Estimated by a model fitted to DFT

According to surrogate HSE06, carbon-site tin adjacent to silicon on the carbon site in 4H-SiC (remark: shallow levels aren't counted) has a donor level (+1/0) above Ev of 1.18 eV.